Surrogate-model predictions

Pm-3n Mo3Ga(110) on Pna21 BeSiN2(010) was studied in estimated r2SCAN+rVV10 (remark: this method failed a lab check: work of separation), where its work per unit area to separate the interface into two free surfaces equals 2.93 J/m2.